Estimates, from a fitted model

For each compound: ML-estimated ionization potential [electron volts]; ML-estimated fusion temperature [kelvin]; ML-estimated volume per atom [Å³ per atom]; ML-estimated dielectric constant; ML-estimated enthalpy of formation ΔH_f [eV/atom]
antimony pentabromide | 7.5 317 36.6 6.0 -0.47
samarium bromide SmBr₂ (Pnma) | 4.8 1058 31.7 9.1 -2.09
Rb₃TeCl₇ | 6.7 803 30.9 7.6 -1.53
sodium aluminum fluoride Na₇Al₂F₁₃ | 8.7 1148 11.85 6.7 -3.43
beryllium tin phosphide BeSnP₂ | 5.6 1393 19.68 11.5 -0.28
NiBi15Br3O22 | 5.9 1173 17.82 26.1 -1.24
K₂NaLaSbAs | 2.3 1136 32.6 16.2 -0.86
ZnSn(SCN)₄ | 7.2 568 20.5 6.9 0.11